Compound & Theory & Remark & Work of adhesion (at most twice the metal's surface energy) [J/m²] \\
\hline
film of AgMg (110) on Pd₂Si (101̄1) (Fe2P structure) & ML-r²SCAN+rVV10 & this method failed a lab check & 2.2 \\
film of Pd (001) on Mo-terminated Mo₂B (001) (CuAl2 structure) & ML-r²SCAN+rVV10 & this method failed a lab check & 4.2 \\